Estimates from a network trained on simulations (not simulated directly)

## C16H16N4OS (P-1)
ML-HSE06 results
predicted smallest direct gap: 3.39 eV

## Ca3Mo2O8F2 (R-3m)
ML-r2SCAN+rVV10 results
predicted smallest direct gap: 4.53 eV

## triclinic C₁₈H₂₀CoN₄O₆ (No. 2)
ML-HSE06 results
predicted smallest direct gap: 3.57 eV

## Rb3SbSe4 (Pnma)
ML-r2SCAN+rVV10 results
predicted smallest direct gap: 1.87 eV

## Cs2Rb2Cu3Ni3Pt2Se12 (P-1)
ML-r2SCAN+rVV10 results
predicted smallest direct gap: 0.44 eV

## tetragonal BaF₄Zn (No. 82)
ML-r²SCAN results
predicted smallest direct gap: 6.10 eV

## FeP7O12 (P-1)
ML-HSE06 results
predicted smallest direct gap: 2.50 eV

## monoclinic Be₂H₆Sr (No. 15)
ML-HSE06 results
predicted smallest direct gap: 4.65 eV

## monoclinic Ce₃ClS₈Sn₂ (No. 15)
ML-r²SCAN results
predicted smallest direct gap: 0.72 eV

## monoclinic C₈H₇NS (No. 4)
ML-HSE06 results
predicted smallest direct gap: 3.84 eV

## triclinic BaSe₄V (No. 1)
ML-HSE06 results
predicted smallest direct gap: 1.38 eV

## orthorhombic Ba₂MnO₁₁Si₄ (No. 62)
ML-GW (G₀W₀@r2SCAN) results
predicted smallest direct gap: 5.51 eV

## rhombohedral Fe₃P₆S₂₄Sb₂Zn (No. 146)
ML-r2SCAN+U results
predicted smallest direct gap: 0.74 eV

## rhombohedral Cr₂MgSe₆Zr (No. 146)
ML-r2SCAN+rVV10 results
predicted smallest direct gap: 0.84 eV

## Ta2Co2AlSb (I-42d)
ML-r²SCAN results
predicted smallest direct gap: 1.12 eV

## monoclinic CuO₇Y₄ (No. 12)
ML-r²SCAN results
predicted smallest direct gap: 1.28 eV